Compound & Symmetry & Theory & Result \\
\hline
cobalt indate & Fd3̄m & ML-r2SCAN+U & phonon cut-off frequency ν_max 601 cm^-1 \\
Mn₃AlVSe₈ & R3m & ML-r2SCAN meta-GGA & maximum magnetic moment on an individual atom 4 μB \\